# ML estimates for real and hypothetical materials (not first-principles results)

Task: estimate the ML-r2SCAN meta-GGA result for Ta4AlV12Sb3As4C8 [No. 187].
Answer: formation energy -0.6 eV per atom

Q: What does ML-r2SCAN meta-GGA give for Li5Mg2N3 [No. 160]?
A: The estimated band gap is 1.9 eV.